ML estimates for possibly hypothetical materials.

## Ag7SbSe6 (R3)
ML-r2SCAN+D4 results
predicted band gap: 0.08 eV

## chromium indium arsenide (CrIn5As) (P4/mmm, tetragonal)
ML-DFT-r2SCAN results
plasma frequency: 4.75 eV